Predictions of a model fitted to DFT for possibly hypothetical materials.

When the (301) surface of Sr4Bi2Te (I-42d) is calculated with ML-r2SCAN meta-GGA, the surface energy is 0.59 J/m². We ran ML-r2SCAN meta-GGA on Ta₅Nb₂ (112̄2) (P6/mmm) and found that its surface energy is 2.51 J/m².